Estimates, from a fitted model

# ML-estimated static dielectric constant; ML-estimated bulk modulus [GPa]; ML-estimated melting point T_m [K]; ML-estimated highest phonon frequency [THz]; ML-estimated Debye temperature Θ_D [K]
CaGe2B2O8, 8.0 103 1479 33.7 563
Mg2Co2PO2F9, 5.7 72 1106 27.7 471
ordered Ca0.5Ba1.5MnMoO6, 31.6 125 1794 24.4 409
ErSiNbO6, 16.8 155 1925 31.4 499
Ca2LaTaO6, 28.7 136 2458 22.8 436
Be0.14Zn0.86S, 8.5 82 1719 15.8 364
Na0.3K1.7MoO4, 6.5 31.9 1078 27.6 290
BaHf(GeO3)3, 9.3 100 1845 27.7 393